Predictions of a model fitted to DFT for real and hypothetical materials.

We ran ML-r2SCAN+rVV10 with HSE06 band edges on C on S's site in SiBi3Sb2P3S15 (space group C2) (remark: further charges may be stable) and found that its ε(0/−) − E_v is 0.90 eV.
We ran ML-r2SCAN+rVV10 on a Pnnm Ti₂Se(100)/Pbcn CaNb₂O₆(010) stack (remark: this method failed a lab check) and found that its ideal work of separation is 2.21 J/m^2.
When a-Co–Fe–B (59 at.% Co, 26 at.% Fe and 15 at.% B) is calculated with ML-DFT (r2SCAN) (remark: a learned potential made the glass), the energy of formation is 0.04 eV per atom.
When Al12 Ir1 Y4 (space group Im3̄m, no. 229) is calculated with ML-DFT (r2SCAN), the predicted energy band gap is 0.00 eV.
We ran ML-r2SCAN+rVV10 on amorphous Ti75Zr14Sc11 oxide (remark: a learned potential made the glass) and found that its Young's modulus of elasticity is 128 GPa.
When Ge2 Rb1 Se8 Si2 (space group Amm2, no. 38) is calculated with ML-DFT (r2SCAN), the E_f is -0.59 eV per atom.
We ran ML-r2SCAN with hybrid band edges on the 1L MoS₂/a-Ga₀.₇Sc₀.₃O₁.₅ interface (remark: a learned potential made the glass; this method failed a lab check) and found that its CBO (insulator relative to the semiconductor) is 1.08 eV.
When La2 Li1 O6 V1 (space group R3, no. 146) is calculated with ML-r2SCAN, quasi-harmonic to first order, the mean linear thermal expansion coefficient at 300 K from r2SCAN is 14.8 ppm/K.